formula & symmetry & case & theory & result \\
\hline
ZrRuZnSn & F-43m & (111) surface, from the bulk band edges & ML-hybrid DFT (HSE06) & E$_{vac}$ − E$_{CBM}$ 3.40 eV \\
Ni$_{26}$Ge$_{9}$B & P-3 & - & ML-DFT (r2SCAN) & interband ε$_{2}$ at 0.75 eV 57 \\
YPt$_{2}$Mo$_{9}$ & I4$_{1}$/amd & - & ML-DFT (r2SCAN) & reflectivity for light of wavelength 633 nm 63.8 % \\
Mg$_{14}$ZrV & Amm2 & - & ML-DFT (r2SCAN) & saturation magnetic polarisation J$_{s}$ 0.018 T \\